amorphous silicon aluminum lanthanum oxide (Al/(Si+Al+La) = 0.15, La/(Si+Al+La) = 0.1) / ML-r2SCAN with HSE06's shift (remark: a learned potential made the glass; this method failed a lab check) / estimated Tauc-plot optical bandgap: 6.70 eV
amorphous Ge–Sb–Te (25 at.% Ge, 29 at.% Sb and 46 at.% Te) / ML-r2SCAN with HSE06's shift (remark: a learned potential made the glass; this method failed a lab check) / estimated Tauc-plot optical bandgap: 0.42 eV
amorphous boron lanthanum indium oxide (B₀.₃₈La₀.₃₇In₀.₂₅O₁.₅) / ML-r2SCAN with HSE06's shift (remark: a learned potential made the glass; this method failed a lab check) / estimated Tauc-plot optical bandgap: 4.63 eV
amorphous Co55Ga27W18 oxide / ML-r2SCAN with HSE06's shift (remark: a learned potential made the glass; this method failed a lab check) / estimated Tauc-plot optical bandgap: 3.96 eV
amorphous AlHfON (24.3 at.% Al, 18.3 at.% Hf, 25.8 at.% O and 31.5 at.% N) / ML-r2SCAN with HSE06's shift (remark: a learned potential made the glass; this method failed a lab check) / estimated Tauc-plot optical bandgap: 3.67 eV
amorphous ZrBON (32.8 at.% Zr, 6.7 at.% B, 30.3 at.% O and 30.3 at.% N) / ML-r2SCAN with HSE06's shift (remark: a learned potential made the glass; this method failed a lab check) / estimated Tauc-plot optical bandgap: 3.10 eV
amorphous BSiON (19.6 at.% B, 18.1 at.% Si, 55.4 at.% O and 6.8 at.% N) / ML-r2SCAN with HSE06's shift (remark: a learned potential made the glass; this method failed a lab check) / estimated Tauc-plot optical bandgap: 6.17 eV
amorphous Zr56La25Si19 oxide / ML-r2SCAN with HSE06's shift (remark: a learned potential made the glass; this method failed a lab check) / estimated Tauc-plot optical bandgap: 5.36 eV